ML estimates for possibly hypothetical materials (not simulated directly):

Calculations on CsAc2(IO6)(O2) (#10) with ML-r2SCAN+U yield a hole mass of 4 m_e.